Predictions of a model fitted to DFT (not calculations)

Crystal & Space group & Functional & Formation energy [eV atom⁻¹] \\
\hline
indium tin oxide In2SnO4 & Pc & ML-r2SCAN+rVV10 & -1.72 \\